Estimated by a model fitted to DFT

tetragonal Co2B(211) with a fcc Pt(111) overlayer
functional: ML-r2SCAN+rVV10
work per unit area to separate the interface into two free surfaces: 4.72 J/m²

cubic PbS(110) with a L12 Ni3Si(110) overlayer
functional: ML-r2SCAN+rVV10
remark: this method failed a lab check: work of separation
work per unit area to separate the interface into two free surfaces: 2.25 J/m²

trigonal CuScS2(11-20) with an orthorhombic Ca2SnO4(010) overlayer
functional: ML-r2SCAN+rVV10
work per unit area to separate the interface into two free surfaces: 1.5 J/m²

Pnma NdScO3(001) on Fm-3m Li2S(110)
functional: ML-r2SCAN+rVV10
work per unit area to separate the interface into two free surfaces: 1.27 J/m²

orthorhombic Ba3P4(110) with a cubic InAs(100) overlayer
functional: ML-r2SCAN+rVV10
work per unit area to separate the interface into two free surfaces: 1.03 J/m²

tetragonal Na2HgO2(001) with an antifluorite Ir2P(110) overlayer
functional: ML-r2SCAN+rVV10
remark: this method failed a lab check: work of separation
work per unit area to separate the interface into two free surfaces: 0.48 J/m²

tetragonal BaTiO3(110) with an orthorhombic PtGe2(110) overlayer
functional: ML-r2SCAN+rVV10
remark: this method failed a lab check: work of separation
work per unit area to separate the interface into two free surfaces: 1.12 J/m²

hexagonal NbN(10-11) with a cubic YMg(100) overlayer
functional: ML-r2SCAN+rVV10
work per unit area to separate the interface into two free surfaces: 3.3 J/m²